Predictions of a model fitted to DFT for materials that may not exist (not simulated directly)

Calculations on single-layer h-BN supported on Fe(110) with ML-r2SCAN+rVV10 yield a Wad (unrelaxed) of 1.2 J/m².
With ML-r2SCAN+rVV10, we obtain for triclinic B13H16Ge4O3 [#2] a formation energy of -0.3 eV/atom.
Calculations on La5Sn [C2/m] with ML-r2SCAN yield an unscreened plasma frequency of 2.9 eV.
Calculations on Sr3Mn2O7 [Cmc21] with ML-r2SCAN+U and PBEsol+U yield a static dielectric constant κ of 29.
Calculations on tetragonal Ta12Ru5Rh10 [#123] with ML-r2SCAN yield a G of 82 GPa.
Calculations on ZrZn on top of 3C-SiC(100) with ML-r2SCAN with HSE06 band edges (remark: this method failed a lab check) yield an n-type Schottky barrier height of 0.3 eV.
With ML-r2SCAN+rVV10, we obtain for a neutral S vacancy in Sc6As3TeS2 [C2/m] (S-rich) an energy of formation of 4.8 eV.
Calculations on single-layer WSSe (S side down) supported on Co(0001) with ML-r2SCAN+rVV10 yield a Wad (unrelaxed) of 1.1 J/m².
With ML-r2SCAN, we obtain for rhombohedral Bi2(SO4)3 (10-11) [#148] an ionisation energy of 7.7 eV.
With ML-HSE06 on a learned potential's paths, we obtain for Mg migration by the vacancy mechanism in Hf3Mg2NiSnO12 [Pmn21] (charge: 2, path: the easiest) a migration energy of 2.1 eV.
Calculations on trigonal Rb2Ge(PO4)2 [#147] with ML-r2SCAN yield a hole effective mass of 9 mₑ.
With ML-r2SCAN+rVV10, we obtain for the (012) surface of V4SiTe7Pd [Pmn21] a surface energy per unit area of 0.6 J/m².
Calculations on the In0.875Al0.125As0.0625P0.9375/AlxGa1−xAs (x = 0.4375) heterojunction (substrate: In0.5Al0.5As(001)) with ML-HSE06+SOC (remark: this method failed a lab check) yield a conduction band step from In0.875Al0.125As0.0625P0.9375 to Al0.4375Ga0.5625As of 0.2 eV.
Calculations on VPt3 on top of diamond(111) with ML-r2SCAN with HSE06 band edges (remark: this method failed a lab check) yield an n-type Schottky barrier height of 4.2 eV.
With ML-r2SCAN with hybrid band edges, we obtain for the Si–a-Be0.6Y0.4O1.2 interface (remark: a learned potential made the glass; this method failed a lab check) an electron barrier height of 2.2 eV.
With ML-DD-RSH-CAM with spin-orbit coupling, we obtain for NbVTe2W2O13 [P41] a predicted bandgap energy of 3.1 eV.
Calculations on W(110) on a GaN(10−10) substrate with ML-r2SCAN+rVV10 with HSE06 band edges yield an n-type Schottky barrier height of 1.1 eV.
Calculations on Al17Cr6GePt4 [P4/mmm] with ML-r2SCAN yield an unscreened plasma frequency of 2.5 eV.
Calculations on a vacant oxygen site in monoclinic LuTaO4 [#15] with ML-HSE06 (remark: further charges may be stable) yield an ε(+1/0) − Ev of 3.9 eV.
Calculations on a neutral vacant lanthanum site in tetragonal LaNiRh2B [#123] (La-rich) with ML-r2SCAN yield an energy of formation of 3.6 eV.
With ML-PBEsol, we obtain for trigonal RhMo2C3 [#164] a K0 of 350 GPa.
Calculations on SrRu2Zn3 [Cmcm] with ML-r2SCAN yield an unscreened plasma frequency of 2.9 eV.
With ML-HSE06+SOC, we obtain for the AlxGa1−xSb (x = 0.5625)/AlAs1−xSbx (x = 0.625) heterojunction (substrate: InP(110)) (remark: this method failed a lab check) a valence band step from AlAs0.375Sb0.625 to Al0.5625Ga0.4375Sb of 0.6 eV.
With ML-HSE06, we obtain for tetragonal LaNiInRuO6 [#129] a predicted bandgap energy of 1.5 eV.
With ML-r2SCAN with HSE06 band edges, we obtain for a holmium atom occupying a lanthanum lattice site in tetragonal LaZnAsO [#129] (at the defect's most favorable μ limit) (remark: further charges may be stable) a formation energy (EF = Eg/2) of 0.2 eV.
With ML-r2SCAN, we obtain for the germanium–tantalum anti-site defect pair in orthorhombic Ta6Ge5 [#72] (charge: 0) a close anti-site pair energy of 3.1 eV.
With ML-r2SCAN+D3, we obtain for melt-quenched amorphous gallium-germanium-selenium (20 at.% Ga, 25 at.% Ge and 55 at.% Se) (remark: a learned potential made the glass) a predicted band gap excluding tail states of 1.8 eV.
With ML-r2SCAN, we obtain for a neutral vacant aluminum site in tetragonal Ca2Pd3AuAl4 [#115] (Al-rich) an energy of formation of 1.5 eV.
Calculations on cubic SrErSn [#198] with ML-r2SCAN yield a G of 22 GPa.
With ML-r2SCAN+rVV10 with HSE06 band edges, we obtain for I4/mmm Hf3Te2(001) on Fm-3m Tl2PtCl6(110) (remark: this method failed a lab check) an n-type Schottky barrier height of 0.2 eV.
With ML-HSE06+SOC, we obtain for the InxAl1−xP (x = 0.625)/In0.125Ga0.875As0.625P0.375 heterojunction (substrate: GaAs(001)) (remark: this method failed a lab check) a valence band step from In0.125Ga0.875As0.625P0.375 to In0.625Al0.375P of -0.5 eV.
With ML-r2SCAN, we obtain for hexagonal Ta2IrSi3 [#194] a G of 113 GPa.